Estimated by a model fitted to DFT

β-Si3N4 (P63/m), Zr on Si's site next to interstitial O by ML-HSE06 hybrid DFT => E_bind (positive if bound) for Zr_Si× + O_i× → (Zr_Si–O_i)× 0.95 eV
4H-carborundum, P-vacancy pair (P_C–V_C) by surrogate HSE06 hybrid DFT => E_bind (positive if bound) for P_C• + V_C× → (P_C–V_C)• 0.73 eV
theta-aluminum(III) oxide, Cl-Ni pair (Cl_O–Ni_Al) by ML-HSE06 hybrid DFT => E_bind (positive if bound) for Cl_O• + Ni_Al× → (Cl_O–Ni_Al)• 0.62 eV
2H-moly disulfide (P6_3/mmc), F-Ga pair (F_S–Ga_Mo) by ML-predicted HSE06 hybrid DFT => E_bind (positive if bound) for neutral defects 1.62 eV
indium monophosphide, B-Ga pair (B_In–Ga_P) by estimated HSE06 hybrid DFT => E_bind (positive if bound) for EF = Ev + Eg/2 0.68 eV
polar orthorhombic hafnium(IV) oxide (Pca2_1), As-Mg pair (As_O–Mg_Hf) by ML-estimated HSE06 hybrid DFT => E_bind (positive if bound) for n-type limit, EF = Ec -0.22 eV
rutile tin(IV) oxide, Nb-Te pair (Nb_Sn–Te_O) by ML-HSE06 hybrid DFT => E_bind (positive if bound) for neutral defects 0.29 eV
Cu2O (Pn-3m), Ba on Cu's site next to Li on Cu's site by estimated HSE06 hybrid DFT => E_bind (positive if bound) for Ba_Cu• + Li_Cu× → (Ba_Cu–Li_Cu)• 0.24 eV
hexagonal lanthanum sesquioxide (P-3m1), C-Mg pair (C_La–Mg_La) by ML-HSE06 hybrid DFT => E_bind (positive if bound) for C_La′′′′′ + Mg_La′ → (C_La–Mg_La)′′′′′′ -0.15 eV
InGaZnO4 (P2/m), Hf on In's site next to Nb on Zn's site, an ordered alloy by ML-predicted HSE06 hybrid DFT => E_bind (positive if bound) for neutral defects -0.11 eV
tetragonal strontium titanium trioxide, Sc-Se pair (Sc_Ti–Se_O) by ML-estimated HSE06 hybrid DFT => E_bind (positive if bound) for neutral defects 0.59 eV
gallium monoarsenide, P-Li pair (P_As–Li_i) by ML-estimated HSE06 hybrid DFT => E_bind (positive if bound) for P_As× + Li_i• → (P_As–Li_i)• -0.07 eV
CuAu-I ordered InGaAs2, Ge-Mg pair (Ge_In–Mg_In), alloy in an ordered configuration by ML-HSE06 hybrid DFT => E_bind (positive if bound) for neutral defects 0.87 eV
cubic yttrium sesquioxide (Ia-3), Sb-Te pair (Sb_Y–Te_O) by ML-HSE06 hybrid DFT => E_bind (positive if bound) for Sb_Y′′ + Te_O× → (Sb_Y–Te_O)′′ 1.22 eV
cubic scandium sesquioxide (Ia-3), pair made of a N-for-O substitution and the vanadium interstitial by ML-estimated HSE06 hybrid DFT => E_bind (positive if bound) for N_O′ + vanadium_i× → (N_O–vanadium_i)′ 0.39 eV
hexagonal boron nitride, La-Si pair (La_B–Si_B) by ML-estimated HSE06 hybrid DFT => E_bind (positive if bound) for La_B× + Si_B′ → (La_B–Si_B)′ 1.19 eV
zircon-type ZrSiO4, Zr-Cr pair (Zr_O–Cr_i) by estimated HSE06 hybrid DFT => E_bind (positive if bound) for Zr_O•••• + Cr_i•• → (Zr_O–Cr_i)•••••• -0.98 eV
wurtzite GaN (P63mc), Hf on Ga's site next to interstitial Cr by estimated HSE06 hybrid DFT => E_bind (positive if bound) for neutral defects 0.43 eV
alpha-quartz germanium(IV) oxide (P3_121), Ta-Li pair (Ta_Ge–Li_i) by estimated HSE06 hybrid DFT => E_bind (positive if bound) for Ta_Ge• + Li_i• → (Ta_Ge–Li_i)•• -0.61 eV
cubic diamond (carbon), C-Ni pair (C_i–Ni_i) by surrogate HSE06 hybrid DFT => E_bind (positive if bound) for EF = Ev + Eg/2 3.05 eV
hafnium zirconate (Pc), S-O pair (S_O–O_i), alloy in an ordered configuration by ML-predicted HSE06 hybrid DFT => E_bind (positive if bound) for S_O× + O_i× → (S_O–O_i)× 1.75 eV
ceria (CeO2) (Fm-3m), Ge on Ce's site next to In on Ce's site by surrogate HSE06 hybrid DFT => E_bind (positive if bound) for neutral defects 0.52 eV
germanium, Se-Li pair (Se_Ge–Li_i) by estimated HSE06 hybrid DFT => E_bind (positive if bound) for Se_Ge•• + Li_i• → (Se_Ge–Li_i)••• -0.55 eV
monoclinic ZrO2 (P21/c), Ca on Zr's site next to Ga on O's site by surrogate HSE06 hybrid DFT => E_bind (positive if bound) for Ca_Zr′′ + Ga_O• → (Ca_Zr–Ga_O)′ 1.07 eV